ML estimates for possibly hypothetical materials:

Task: estimate the ML-DFT (r2SCAN) result for neutral V_O in La11Gd2W2O14 in C2/m, #12 (O-rich conditions).
Answer: ΔEf 6.40 eV

Q: What does ML-r²SCAN+rVV10 give for neutral V_Se in Mg4Cd4TeSe7 in I-42m, #121 (Se-rich conditions)?
A: The ΔEf is 3.46 eV.